Approximate values from a learned model for real and hypothetical materials (not simulated directly):

[an ML model of a dielectric-dependent hybrid+SOC] β-In0.25Ga1.75O3/β-Al0.75Ga1.25O3 on β-AlGaO3(010) (remark: this method failed a lab check): conduction band discontinuity ΔE_c (positive if higher in β-Al0.75Ga1.25O3) = 1.13 eV
[an ML model of a dielectric-dependent hybrid+SOC] interface of Sr0.5Pb0.5Zr0.75Hf0.25O3 with YScO3, strained to Ba0.5Pb0.5HfO3 (001) (remark: this method failed a lab check): conduction band discontinuity ΔE_c (positive if higher in YScO3) = 1.26 eV
[an ML model of a dielectric-dependent hybrid+SOC] KNbO3/Ca0.5Pb0.5Hf0.75Ti0.25O3 on Ba0.5Sr0.5TiO3(001) (remark: this method failed a lab check): conduction band discontinuity ΔE_c (positive if higher in Ca0.5Pb0.5Hf0.75Ti0.25O3) = 1.57 eV
[an ML model of a dielectric-dependent hybrid+SOC] interface of Ba0.5Sr0.5Sn0.25Ge0.75O3 with Ba0.5Sr0.5Sn0.25Ti0.75O3, strained to SrZr0.75Hf0.25O3 (001) (remark: this method failed a lab check): conduction band discontinuity ΔE_c (positive if higher in Ba0.5Sr0.5Sn0.25Ti0.75O3) = 1.50 eV